A fitted model's guesses for known or invented materials.

monoclinic Sr(BF4)2 (space group C2/m) by ML-DFT-r2SCAN -> CBM effective mass 0.68 mₑ
orthorhombic CsRbCdH4 (space group Cmcm) by ML-DFT-r2SCAN -> CBM effective mass 0.58 mₑ
MoSi2O7 (space group Cccm) by ML-r2SCAN+U -> CBM effective mass 3.7 mₑ
triclinic Ga8Si7CO28 (space group P1) by ML-DFT-r2SCAN -> CBM effective mass 0.48 mₑ
La6NiW2O13Cl5 (space group P-1) by ML-r2SCAN+rVV10 -> CBM effective mass 7.3 mₑ
rhombohedral YSbO3 (space group R3m) by ML-DFT-r2SCAN -> CBM effective mass 0.74 mₑ
orthorhombic YVMo2F16 (space group Amm2) by ML-r2SCAN+U -> CBM effective mass 13.9 mₑ
monoclinic MgCo2Cu2PbO6 (space group P21/m) by ML-r2SCAN+U -> CBM effective mass 0.96 mₑ
cubic NH4BPO4F (space group P213) by ML-DFT-r2SCAN -> CBM effective mass 0.56 mₑ
rhombohedral Al2VS(BS3)2 (space group R32) by ML-r2SCAN+U -> CBM effective mass 4.2 mₑ
rhombohedral Na8PbSi6O18 (space group R-3m) by ML-DFT-r2SCAN -> CBM effective mass 0.69 mₑ
monoclinic Pa4Zn2SeSO16 (space group P2/m) by ML-DFT-r2SCAN -> CBM effective mass 14.9 mₑ
rhombohedral ZnCr2GeS6 (space group R3) by ML-r2SCAN+U -> CBM effective mass 0.99 mₑ
monoclinic MoSeO6 (space group P21/c) by ML-DFT-r2SCAN -> CBM effective mass 0.83 mₑ
orthorhombic GaCrO3 (space group Pnma) by ML-r2SCAN+U -> CBM effective mass 1.16 mₑ
orthorhombic NaZnAl2N3 (space group Pbca), carriers: electrons by ML-HSE06 with spin-orbit coupling where it matters, over all directions -> CBM effective mass 0.31 mₑ
hexagonal LuAl5Te3S6 (space group P63cm), carriers: electrons by ML-HSE06 with spin-orbit coupling where it matters, over all directions -> CBM effective mass 0.73 mₑ
trigonal LiCeH2Br8 (space group P3m1) by ML-r2SCAN+rVV10 -> CBM effective mass 26.2 mₑ
monoclinic KNbF6 (space group P21/m) by ML-DFT-r2SCAN -> CBM effective mass 30 mₑ
tetragonal CaBeSn2As4 (space group I-4) by ML-r2SCAN+rVV10 -> CBM effective mass 0.205 mₑ
cubic K4Mg3VF12 (space group Im-3m) by ML-r2SCAN+U -> CBM effective mass 0.52 mₑ
monoclinic InSn(BiF4)F2 (space group C2) by ML-r2SCAN+rVV10 -> CBM effective mass 1.12 mₑ
triclinic RbTlMoF6 (space group P-1) by ML-r2SCAN+U -> CBM effective mass 23.8 mₑ
rhombohedral Li2Cu3SbO8 (space group R-3) by ML-r2SCAN+U -> CBM effective mass 5.0 mₑ